{"compound": "Bi₂GeTe₄(0001)/TmOF(100) [P4/nmm] heterostructure, coincidence cell 3", "method": "ML-r2SCAN+rVV10 with HSE06 band edges", "remark": "4f levels left out", "barrier height for holes going from Bi₂GeTe₄ to TmOF [eV]": 1.77}
{"compound": "KErS₂(0001)/BAs(111)A heterostructure, coincidence cell 2", "method": "ML-r2SCAN+rVV10 with HSE06 band edges", "remark": "4f levels left out", "barrier height for holes going from KErS₂ to BAs [eV]": 0.30}
{"compound": "Fm-3m K2SiF6(111) on Pnma YCrO3(001)", "method": "ML-r2SCAN+rVV10 with HSE06 band edges", "barrier height for holes going from K₂SiF₆ to YCrO₃ [eV]": -5.30}
{"compound": "NaI(110)/trigonal SiO₂(101̄1) heterostructure, coincidence cell 2", "method": "ML-r2SCAN+rVV10 with HSE06 band edges", "barrier height for holes going from NaI to SiO₂ [eV]": 3.13}